## amorphous Al57Mg24Si19 oxide
ML-r2SCAN+rVV10 results
remark: a learned potential made the glass
formation energy: -3.12 eV/atom

## amorphous SiOH (atomic ratio Si:O:H = 85:9:6, mass density 2.713 g cm⁻³)
ML-r2SCAN+rVV10 results
remark: a learned potential made the glass
formation energy: -0.05 eV/atom

## amorphous Ni51Ge20P19Si10 oxide
ML-r2SCAN+rVV10 results
remark: a learned potential made the glass
formation energy: -2.06 eV/atom

## amorphous In6Sn5Se89
ML-r2SCAN+rVV10 results
remark: a learned potential made the glass
formation energy: -0.05 eV/atom